Neural-network predictions for real and hypothetical materials (not calculations):

[ML-r²SCAN] Tb3Mn2Ge4 [P-3m1]: hydrostatic bulk modulus = 82 GPa
[ML-r²SCAN+U and HSE06] Mg₂SrAsO₄ [No. 5]: strongest infrared line = 575 cm-1
[ML-r²SCAN] TiMn4Al [F-43m]: permittivity at 633 nm (ε1) = -6.1
[ML-r²SCAN] Al₃Sm₄O₁₀ [No. 61]: density = 7.11 g/cm³
[ML-r²SCAN+SOC] AgLiB₂F₈ [No. 4]: conduction spin splitting = 0.0 meV
[ML-r²SCAN] Ti₂MgO₅ [No. 12]: mean longitudinal polar phonon = 86.6 meV
[ML-DD-RSH-CAM] Ag₂Li₄Ge₃Se₃S₆ [No. 44], point defect V_Li (remark: further charges may be stable): transition level below conduction band (0/-1) = 2.19 eV
[ML-r²SCAN] SnAu₄Zn₃Sr₂ [No. 100]: resistivity times mean free path along worst axis = 33.5 ×10⁻¹⁶ Ω m²
[ML-r²SCAN+rVV10] Y6Ge2AsTe3 [C2/m]: interband ε2 (1 eV) = 1.67
[ML-r²SCAN] W₅RhNb₂Ta₄ [No. 6]: elastic constant (C44) = 93.9 GPa
[ML-r²SCAN+U and HSE06] Mn₃SrRaSe₂O₁₂ [No. 24]: ionic permittivity = 8.9
[ML-r²SCAN+rVV10] YIn2F3 [P4/m]: lowest plasmon = 3.4 eV